Estimates for ideal, clean interfaces

formula; method; W_sep [J m⁻²]
R-3m CuInO2(11-20) with a P-4m2 InGaP2(001) [zincblende (100)] overlayer; ML-estimated r2SCAN+rVV10; 1